Estimates for ideal, clean interfaces

We ran ML-estimated r2SCAN+rVV10 on D03 LaMg3(100) on an orthorhombic Y3Ge4(001) substrate and found that its work of separation is 2.08 J/m². When P63/mmc Ti2InN(0001) on C2/c CaAl4O7(100) is calculated with ML-estimated r2SCAN+rVV10 (remark: this method failed a lab check: work of separation), the work of separation is 2.26 J/m². When P-421m AgYTe2(001) on I-43d Sc4C3(100) is calculated with ML-estimated r2SCAN+rVV10, the work of separation is 1.74 J/m². We ran ML-estimated r2SCAN+rVV10 on I4/mcm Ni2B(101) on P-3m1 HfTe2(0001) and found that its work of separation is 1.1 J/m². We ran ML-estimated r2SCAN+rVV10 on Fm-3m Th(100) on P63/mmc Hf(0001) and found that its work of separation is 2.82 J/m². When orthorhombic SrNbO3(010) on a cubic SrTiO3(110) substrate is calculated with ML-estimated r2SCAN+rVV10 (remark: this method failed a lab check: work of separation), the work of separation is 1.7 J/m². We ran ML-estimated r2SCAN+rVV10 on anti-ThCr2Si2-type La2BiO2(103) on a tetragonal FePd(101) substrate and found that its work of separation is 1.6 J/m². We ran ML-estimated r2SCAN+rVV10 on Fm-3m Yb(111) on Pm-3m VTc(111) and found that its work of separation is 2.84 J/m². When hexagonal Ti(0001) on a C15 LuIr2(111) substrate is calculated with ML-estimated r2SCAN+rVV10, the work of separation is 5.59 J/m². When orthorhombic PtGe2(110) on a cubic BaSnO3(100) substrate is calculated with ML-estimated r2SCAN+rVV10 (remark: this method failed a lab check: work of separation), the work of separation is 1.29 J/m². We ran ML-estimated r2SCAN+rVV10 on cubic LaMg2(100) on an AlB2-type YSi2(10-10) substrate and found that its work of separation is 2.07 J/m². When cubic CsH(100) on a tetragonal SnO2(100) substrate is calculated with ML-estimated r2SCAN+rVV10, the work of separation is 0.63 J/m². We ran ML-estimated r2SCAN+rVV10 on HfO2(001) (tetragonal zirconia structure) covered by Cu3Au(111) (remark: this method failed a lab check: a work of adhesion's change between two substrates) and found that its work of separation is 0.82 J/m². When cubic Pd3Sn(100) on a tetragonal SrNb4O6(001) substrate is calculated with ML-estimated r2SCAN+rVV10, the work of separation is 1.72 J/m². When 1T-PtTe2(0001) on a tetragonal Ba2HfS4(001) substrate is calculated with ML-estimated r2SCAN+rVV10 (remark: this method failed a lab check: work of separation), the work of separation is 0.39 J/m². When orthorhombic W2C(010) on a cubic HfW2(110) substrate is calculated with ML-estimated r2SCAN+rVV10, the work of separation is 5.76 J/m². We ran ML-estimated r2SCAN+rVV10 on cubic TmAu(110) on a tetragonal CuGaTe2(110) substrate (remark: this method failed a lab check: work of separation) and found that its work of separation is 1.59 J/m². We ran ML-estimated r2SCAN+rVV10 on Fd-3m HfMo2(100) on I4/mcm SrS2(001) (remark: this method failed a lab check: work of separation) and found that its work of separation is 3.33 J/m². We ran ML-estimated r2SCAN+rVV10 on tetragonal MnIr(110) on a cubic GaAs(111)B substrate (remark: this method failed a lab check: work of separation) and found that its work of separation is 2.64 J/m². We ran ML-estimated r2SCAN+rVV10 on NaCl-type LuN(100) on a cubic CaO(100) substrate and found that its work of separation is 2.35 J/m². We ran ML-estimated r2SCAN+rVV10 on CsCl-type NdZn(110) on a rhombohedral BiI3(0001) substrate (remark: this method failed a lab check: work of separation) and found that its work of separation is 1.03 J/m². When Fm-3m YP(100) on Pm-3m NdCd(110) is calculated with ML-estimated r2SCAN+rVV10, the work of separation is 1.39 J/m². When cubic Fe(110) on an orthorhombic Ba3P4(110) substrate is calculated with ML-estimated r2SCAN+rVV10 (remark: this method failed a lab check: work of separation), the work of separation is 1.76 J/m². When Fm-3m NiO(100) on Fd-3m MgRh2O4(100) is calculated with ML-estimated r2SCAN+rVV10, the work of separation is 1.69 J/m². When orthorhombic BaZnOS(010) on an orthorhombic Sr3As4(110) substrate is calculated with ML-estimated r2SCAN+rVV10, the work of separation is 0.58 J/m². When tetragonal Y2BiO2(001) on a FeB-type ZrGe(110) substrate is calculated with ML-estimated r2SCAN+rVV10, the work of separation is 1.89 J/m². We ran ML-estimated r2SCAN+rVV10 on cubic Pd13Te3(100) on a rhombohedral Ti8C5(01-12) substrate and found that its work of separation is 4.02 J/m². When bcc K(111) on an orthorhombic NbB(111) substrate is calculated with ML-estimated r2SCAN+rVV10, the work of separation is 1.05 J/m². We ran ML-estimated r2SCAN+rVV10 on tetragonal Co2B(110) on a tetragonal Sn(101) substrate and found that its work of separation is 3.31 J/m². When tetragonal Cu2CdSnS4(001) on an orthorhombic InGaN2(010) [wurtzite (10-10)] substrate is calculated with ML-estimated r2SCAN+rVV10, the work of separation is 1.13 J/m². We ran ML-estimated r2SCAN+rVV10 on tetragonal Nb4O5(100) on a cubic Laves phase HfMo2(110) substrate and found that its work of separation is 3.87 J/m². When Pnma Sb2S3(100) on P21/m PbTi3O7(100) is calculated with ML-estimated r2SCAN+rVV10, the work of separation is 0.55 J/m².